ML-r²SCAN gives C11H12O5N2 (space group P1) (at 300 K) a k_L (no isotope scattering) of 1.58 W/(m K).
ML-r²SCAN with HSE06 band edges gives Pt on Sn's site in Cd2PtSnO6 (space group P21/c) (in the growth that favours it most) (remark: further charges may be stable) a defect formation energy at mid-gap of 0.20 eV.